compound  space group  system  functional  remark  result
SbAgMgS3  P1  (110) surface, from the bulk band edges  ML-DFT-HSE06  -  VBM depth below vacuum 6.15 eV
NiBBi  P4/nmm  -  ML-r2SCAN+rVV10  -  formation energy 0.01 eV atom⁻¹
Ba3NiNb2O9  P6_3/mmc  -  ML-DFT-HSE06  -  mh* 3.05 m0
Mg2HfO4  P4_122  migration of the magnesium vacancy, ion charge: 2, path: the easiest  ML-r2SCAN on a learned potential's paths  -  activation barrier for hopping 0.77 eV
YTcN2  Pnma  neutral nitrogen vacancy, N-rich  ML-DFT-r2SCAN  -  energy of formation 1.65 eV
Sb(0001)/ML Bi2Te3  -  -  ML-r2SCAN+rVV10 with HSE06 band edges  this method failed a lab check  electron Schottky barrier -0.66 eV
ordered Ba0.6Sr0.4LuInO4  P2/m  -  ML-r2SCANh  without LO-TO splitting  ω_max(Γ) 710 cm⁻¹
Ti5Se4(110)/ferroelectric orthorhombic HfO2(100) interface  -  -  ML-r2SCAN+rVV10 with HSE06 band edges  this method failed a lab check  electron Schottky barrier 1.37 eV